Machine-learning estimates for possibly hypothetical materials:

We ran ML-r2SCAN meta-GGA on the LaTaO4 (010) surface [P2/c, No. 13] and found that its IP is 7.3 eV. When the Rh3In2S2 (001) surface [C2/m, No. 12] is calculated with an ML model of the study of adsorption in HSE06 (starting from r2SCAN's structures), the adsorption energy E_ads of CO calculated with the HSE06 hybrid functional is -0.9 eV. When F on O's site in CuAlO2 [P63/mmc] is calculated with ML-HSE06 hybrid DFT (remark: further charges may be stable), the (−1/0) defect level above the top of the valence band is 3.3 eV. When the Nb3Ge/GaN(10-10) interface is calculated with ML-r2SCAN with HSE06 band edges (remark: this method failed a lab check), the Schottky barrier Φ_n is 0.9 eV. We ran ML-r2SCAN meta-GGA on the V impurity in HCP Co at T = 700 K and found that its segregation free energy at grain boundaries (ΔF_seg) is -0.2 eV. We ran ML-r2SCAN meta-GGA on the Sc4AsS2 (001) surface [P2/m, No. 10] and found that its electron work function is 3.6 eV. We ran ML-r2SCAN meta-GGA on InSi3C3N [Pm, No. 6] and found that its effective mass of a hole (m*_h) is 0.8 m_0. When the RaBa3Ce4As8 (01-12) surface [R-3m, No. 166] is calculated with ML-r2SCAN+rVV10, the surface energy is 0.7 J m⁻². When amorphous (ZnO)0.61(WO3)0.26(GeO2)0.13 is calculated with ML-r2SCAN+rVV10 (remark: a learned potential made the glass), the material density is 5.8 g cm⁻³. We ran ML-r2SCAN+rVV10 with HSE06 band edges on Fm-3m TiC(100) on C2/c Y2MoO6(100) (remark: this method failed a lab check) and found that its Schottky barrier Φ_n is 0.8 eV. We ran ML-r2SCAN+rVV10 with HSE06 band edges on the Bi2Te3(0001)/TiO2(100) [P4_2/mnm] heterojunction and found that its valence band discontinuity ΔE_v (positive if higher in Bi2Te3) is 2.7 eV. We ran ML-HSE06 hybrid DFT on Tl2FeF5 [P4/mmm, No. 123] and found that its electronic contribution to the dielectric constant is 3.0. We ran ML-r2SCAN+rVV10 on amorphous (Nb2O5)0.391(TiO2)0.496(Al2O3)0.113 (remark: a learned potential made the glass) and found that its material density is 4.1 g cm⁻³. We ran ML-r2SCAN meta-GGA on ScCo4B [P6/mmm, No. 191] and found that its bulk resistivity at room temperature is 37 micro-ohm cm. We ran ML-r2SCAN meta-GGA on Ca2CdUO6 [P21] and found that its electronic contribution to the dielectric constant is 4.2. We ran ML-r2SCAN+rVV10 with HSE06 band edges on single-layer α-In2Se3 (tetrahedral In down) contacted by Hf(0001) (remark: this method failed a lab check) and found that its Schottky barrier Φ_n is 0.6 eV.